Wherever a method is named below, the value is a machine-learned estimate of what it would give, not a calculation or measurement. Some random noise has been added.

As for a vacancy of Sr next to W on Sr's site in tetragonal SrTiO3 (I4/mcm), the binding energy Eb (energy released on pairing) for neutral pair from neutral constituents with estimated HSE06 comes out at 3.5 eV.
For a vacancy of Hf next to Ag on Zr's site in HfZrO4 (Pc, an ordered alloy), we find the estimated HSE06 binding energy (positive if they attract) (between neutral defects) to be 1.1 eV.
With exchange and correlation described by estimated HSE06, the neutral complex binding energy for a single C atom replacing Mo immediately neighbouring the Li-on-Te substitution in MoTe<sub>2</sub> monolayer is about 2.30 eV.
With exchange and correlation described by estimated HSE06, the E<sub>b</sub> (neutral defects, energy cost of separating the pair) for the sulfur vacancy paired with a manganese interstitial defect (V<sub>S</sub>–Mn<sub>i</sub>) in molybdenite (MoS<sub>2</sub>) (No. 194) is about 1.1 eV.
Our estimated HSE06 estimate of the binding energy (positive if they attract) (between neutral defects) for substitutional Mo on the Al site complexed with substitutional P on the O site in θ-Al₂O₃ (C2/m, No. 12) is about 1.92 eV.
If estimated HSE06 is used for interstitial Pt next to interstitial Ru in wurtzite BeO (P63mc), the resulting E_b for neutral pair from neutral constituents (> 0 is attractive) is 2.0 eV.
Modelling an adsorbed Ru atom and a vacancy on the Mo sublattice side by side in MoS<sub>2</sub> monolayer with estimated HSE06, one finds that the defect-pair binding energy (all species neutral, positive for attraction) is 5.8 eV.
In the estimated HSE06 description of a nearest-neighbor Co_i–Nb_i pair in GaN, the E_bind (isolated defects minus complex) for neutral defects is about 2.7 eV.
With exchange and correlation described by estimated HSE06, the binding energy of the complex (> 0 is attractive) for neutral pair from neutral constituents for the complex formed by copper in an interstitial position and a substitutional antimony impurity at the lanthanum site in rhombohedral lanthanum aluminate is 2.4 eV.
